Crystal  Space group  Case  Theory  Remark  (−1/0) defect level above the top of the valence band [eV]
monoclinic Ca2LaNbO6  Pc, no. 7  magnesium-for-lanthanum substitution (Mg(La))  ML-r2SCAN with HSE06 band edges  further charges may be stable  1.09